Rough figures, taken from calculations and perturbed at random.

Our approximate HSE estimate of the E_seg (from bulk Ge) for the Ge/Si(111) heterojunction with Pb on an interfacial Ge or Si site (1.95 × 10¹⁴ atoms per square centimeter) is -0.14 eV.
Evaluating the E_seg (from bulk Si) for Mg in place of Si at the interface of GaP on Si(001) (1.69×10¹⁴ per cm²) with approximate HSE gives about -1.56 eV.
The value we adopt for the approximate r²SCAN E_seg (from bulk Si) of S in place of Ge or Si at the interface of Si0.5Ge0.5 on Si(110) (1.19×10¹⁴ per cm²) (remark: the alloy is an ordered stand-in) is -0.06 eV.
With approximate r²SCAN, the energy of segregation to the interface from within Si0.5Ge0.5 for C_Ge or C_Si at the Si0.5Ge0.5/Si(110) interface (0.6 × 10¹⁴ atoms per square centimeter) (remark: the alloy is an ordered stand-in) is about -0.15 eV.
Result for Tl in place of Ge or Si at the interface of Ge on Si(110) (0.8×10¹⁴ per cm²), approximate r²SCAN level, E_seg (from bulk Ge): about 0.02 eV.
Here the energy of segregation to the interface from within InP for the In0.5Ga0.5As/InP(001) heterojunction with an interfacial F interstitial (1.43 × 10¹⁴ atoms per square centimeter) is given by approximate r²SCAN as -0.2 eV.
Here the energy of segregation to the interface from within In0.5Ga0.5P for substitutional Si on the Ga or In site at the In0.5Ga0.5P/GaAs(001) heterointerface (1.56 × 10¹⁴ atoms per square centimeter) is given by approximate r²SCAN as 0.11 eV.
Approximate r²SCAN | an interfacial Sn impurity occupying the Al, Ga or In site in the In0.5Al0.5P-on-In0.5Ga0.5P(001) heterostructure (1.55 × 10¹⁴ atoms per square centimeter) | energy of segregation to the interface from within In0.5Al0.5P | 0.0 eV
Q: What is the approximate r²SCAN E_seg (from bulk Si) for Mg_Ge or Mg_Si at the Si0.5Ge0.5/Si(110) interface (1.19 × 10¹⁴ atoms per square centimeter) (remark: another sort of site lies lower; the alloy is an ordered stand-in)? A: about -0.6 eV.
When the Al0.25Ga0.75N/GaN(0001) heterojunction with an interfacial Cu interstitial (0.95 × 10¹⁴ atoms per square centimeter) is treated with approximate r²SCAN, the energy of segregation to the interface from within Al0.25Ga0.75N is about 0.0 eV.
